A neutral N vacancy in La2MgZn2N4 (C2/c) (N-rich) was studied in ML-r²SCAN, where its E_form equals 2.11 eV. A neutral Zr monovacancy (V_Zr) in Zr₃Mg₂Rh (Cmmm, no. 65) (Zr-rich chemical potentials) was studied in ML-r²SCAN, where its E_form equals 1.98 eV. A neutral Ba monovacancy (V_Ba) in NpCeBa₂O₆ (Fm-3m, no. 225) (Ba-rich chemical potentials) was studied in ML-r²SCAN, where its E_form equals 4.37 eV. A neutral O monovacancy (V_O) in TaGeIr₂₄O₅ (Pmmn, no. 59) (O-rich chemical potentials) was studied in ML-r²SCAN, where its E_form equals 1.58 eV.